# ML estimates for known or invented materials (not calculations)

[ML-HSE06 with spin–orbit coupling] ZnS₀.₆₂₅Se₀.₁₂₅Te₀.₂₅/Al₀.₉₃₇₅Ga₀.₀₆₂₅As₀.₆₂₅Sb₀.₃₇₅ interface, coherently strained to (001)-oriented In₀.₂Ga₀.₈As (remark: this method failed a lab check): barrier height for holes going from ZnS₀.₆₂₅Se₀.₁₂₅Te₀.₂₅ to Al₀.₉₃₇₅Ga₀.₀₆₂₅As₀.₆₂₅Sb₀.₃₇₅ = -0.80 eV
[ML-HSE06 with spin–orbit coupling] AlₓGa₁₋ₓP (x = 0.875)/Al₀.₆₈₇₅Ga₀.₃₁₂₅As₀.₂₅P₀.₇₅ interface, coherently strained to (001)-oriented GaP (remark: this method failed a lab check): barrier height for holes going from Al₀.₈₇₅Ga₀.₁₂₅P to Al₀.₆₈₇₅Ga₀.₃₁₂₅As₀.₂₅P₀.₇₅ = -0.35 eV
[ML-HSE06 with spin–orbit coupling] Hg₀.₃₇₅Cd₀.₆₂₅S₀.₀₆₂₅Se₀.₉₃₇₅/InAs interface, coherently strained to (110)-oriented Ge₀.₉₀₆₂₅Sn₀.₀₉₃₇₅ (remark: this method failed a lab check): barrier height for holes going from Hg₀.₃₇₅Cd₀.₆₂₅S₀.₀₆₂₅Se₀.₉₃₇₅ to InAs = -0.55 eV
[ML-HSE06 with spin–orbit coupling] In₀.₃₇₅Ga₀.₆₂₅As₀.₈₇₅Sb₀.₁₂₅/HgₓCd₁₋ₓS (x = 0.3125) interface, coherently strained to (001)-oriented In₀.₁₂₅Al₀.₈₇₅Sb (remark: this method failed a lab check): barrier height for holes going from In₀.₃₇₅Ga₀.₆₂₅As₀.₈₇₅Sb₀.₁₂₅ to Hg₀.₃₁₂₅Cd₀.₆₈₇₅S = 1.05 eV
[ML-HSE06 with spin–orbit coupling] GaP₁₋ₓSbₓ (x = 0.5)/GaAs₁₋ₓSbₓ (x = 0.25) interface, coherently strained to (001)-oriented GaAs (remark: this method failed a lab check): barrier height for holes going from GaP₀.₅Sb₀.₅ to GaAs₀.₇₅Sb₀.₂₅ = 0.01 eV
[ML-HSE06 with spin–orbit coupling] In0.6875Ga0.3125P/In0.3125Ga0.6875As on GaAs(001) (remark: this method failed a lab check): barrier height for holes going from In₀.₆₈₇₅Ga₀.₃₁₂₅P to In₀.₃₁₂₅Ga₀.₆₈₇₅As = -0.52 eV
[ML-HSE06 with spin–orbit coupling] InN/AlₓGa₁₋ₓN (x = 0.5) interface, coherently strained to (0001)-oriented ZnO (remark: this method failed a lab check): barrier height for holes going from InN to Al₀.₅Ga₀.₅N = 0.98 eV
[ML-HSE06 with spin–orbit coupling] GaSb/HgₓZn₁₋ₓSe (x = 0.5) interface, coherently strained to (001)-oriented InP (remark: this method failed a lab check): barrier height for holes going from GaSb to Hg₀.₅Zn₀.₅Se = 1.23 eV
[ML-HSE06 with spin–orbit coupling] In₀.₈₇₅Ga₀.₁₂₅As₀.₂₅P₀.₇₅/GaP interface, coherently strained to (001)-oriented In₀.₅Al₀.₅As (remark: this method failed a lab check): barrier height for holes going from In₀.₈₇₅Ga₀.₁₂₅As₀.₂₅P₀.₇₅ to GaP = -0.23 eV
[ML-HSE06 with spin–orbit coupling] AlAs₁₋ₓSbₓ (x = 0.25)/GaAs₁₋ₓPₓ (x = 0.875) interface, coherently strained to (001)-oriented GaAs (remark: this method failed a lab check): barrier height for holes going from AlAs₀.₇₅Sb₀.₂₅ to GaAs₀.₁₂₅P₀.₈₇₅ = 0.18 eV
[ML-HSE06 with spin–orbit coupling] In₀.₄₃₇₅Al₀.₀₆₂₅Ga₀.₅As/MgSe₁₋ₓTeₓ (x = 0.375) interface, coherently strained to (110)-oriented GaSb (remark: this method failed a lab check): barrier height for holes going from In₀.₄₃₇₅Al₀.₀₆₂₅Ga₀.₅As to MgSe₀.₆₂₅Te₀.₃₇₅ = 1.23 eV
[ML-HSE06 with spin–orbit coupling] HgₓMg₁₋ₓTe (x = 0.625)/HgₓCd₁₋ₓTe (x = 0.5625) interface, coherently strained to (001)-oriented CdTe (remark: this method failed a lab check): barrier height for holes going from Hg₀.₆₂₅Mg₀.₃₇₅Te to Hg₀.₅₆₂₅Cd₀.₄₃₇₅Te = -0.18 eV
[ML-HSE06 with spin–orbit coupling] Zn0.875Mg0.125S0.4375Se0.5625/ZnSe on Hg0.1875Cd0.8125S(110) (remark: this method failed a lab check): barrier height for holes going from Zn₀.₈₇₅Mg₀.₁₂₅S₀.₄₃₇₅Se₀.₅₆₂₅ to ZnSe = -0.25 eV
[ML-HSE06 with spin–orbit coupling] InₓGa₁₋ₓAs (x = 0.5625)/GaAs interface, coherently strained to (001)-oriented GaAs (remark: this method failed a lab check): barrier height for holes going from In₀.₅₆₂₅Ga₀.₄₃₇₅As to GaAs = 0.21 eV
[ML-HSE06 with spin–orbit coupling] AlAs0.1875P0.8125/GaAs on GaAs(001) (remark: this method failed a lab check): barrier height for holes going from AlAs₀.₁₈₇₅P₀.₈₁₂₅ to GaAs = -0.84 eV
[ML-HSE06 with spin–orbit coupling] In₀.₁₂₅Al₀.₆₂₅Ga₀.₂₅N/AlₓGa₁₋ₓN (x = 0.75) interface, coherently strained to (101̄0)-oriented GaN (remark: this method failed a lab check): barrier height for holes going from In₀.₁₂₅Al₀.₆₂₅Ga₀.₂₅N to Al₀.₇₅Ga₀.₂₅N = 0.14 eV